Properties predicted by machine learning for known or invented materials (not calculations)

With ML-r2SCAN+rVV10, we obtain for AgUTe2 (R-3m) a formation enthalpy with spin-orbit coupling of -0.63 eV per atom.
Calculations on BeGaAlTiO6 (Cm) with ML-r2SCAN with spin–orbit coupling yield a SOC-corrected r2SCAN band gap of 3.37 eV.
With ML-r²SCAN, we obtain for Y2ScAu3Ge4 (P-4m2) a formation enthalpy with spin-orbit coupling of -0.70 eV per atom.
Calculations on InBi2AsO4 (Pmn21) with ML-r²SCAN yield a cV(298 K) of 0.253 J/(g K).
Calculations on TlMgInBr6 (P312) with ML-r2SCAN with spin–orbit coupling yield a spin-splitting energy ΔE (CB) of 16.7 meV.
With ML-r2SCAN+rVV10 with HSE06 band edges, we obtain for a Zn (0001) [P63/mmc] contact on Cu2CdSiTe4 (110) [I-42m] (remark: this method failed a lab check) a p-SBH of 0.61 eV.
With ML-r2SCAN+rVV10 with HSE06 band edges, we obtain for a ScPt (110) [Pm-3m] contact on CdZnTe2 (112) [P-4m2] [zincblende (110)] (remark: this method failed a lab check) a p-SBH of 1.09 eV.
With ML-r²SCAN, we obtain for CdZr3W8 (R3m) a ρλ along the worst axis of 19.3 ×10⁻¹⁶ Ω m².
Calculations on Bi2GaZrVO9 (Cm) with ML-r2SCAN+rVV10 yield an E of 118 GPa.
With ML-HSE, we obtain for the (110) surface of MgSnP2 (I-42d) (from the bulk band edges) an electron affinity (EA) of 3.71 eV.
With ML-r²SCAN, we obtain for La2Pd4AgRh3 (P-4m2) an imaginary dielectric function ε2 (interband only) at 3 eV of 14.4.
With ML-HSE06 with spin–orbit coupling, we obtain for the GaAs/GaAs1−xPx (x = 0.6875) heterojunction on GaP(001) an estimated bandgap of GaAs0.3125P0.6875 of 1.95 eV.
With ML-r2SCAN+rVV10, we obtain for Mg4SnGe11Se24 (R3) an E of 40.3 GPa.
With ML-r2SCAN+rVV10, we obtain for B2TeF6 (P21) a magnetic moment of 0.000 μB per atom.
Calculations on AgNiFeSnO5 (Cmc21) with ML-PBEsol+U yield a vibrational part of the static dielectric constant of 7.1.
With ML-r2SCAN+U, we obtain for CeV2O6 (Cm) an A^U of 1.05.